Learned estimates of DFT results for known or invented materials:

ML-DFT-PBEsol run on Pt11Ga6 (102) surface in P-4m2 finished: surface energy = 1.58 J/m²
ML-DFT-PBEsol run on ZnTi9S16 in Pc, (001) surface finished: surface energy = 0.40 J/m²
ML-DFT-r2SCAN run on Ca3Mg3Sn6Te16 (10-17) surface in R-3m finished: surface energy = 0.24 J/m²
ML-DFT-r2SCAN run on Sr2NiF6 (110) surface in P42/mnm finished: surface energy = 0.51 J/m²